Surrogate-model predictions

Q: What does estimated HSE give for the complex formed by substitutional zinc on the gallium site and substitutional barium on the gallium site in gallium mononitride (GaN)?
A: The binding energy (positive if they attract) (Ba_Ga(+1) + Zn_Ga(-1) → Ba_Ga–Zn_Ga(0)) is 0.86 eV.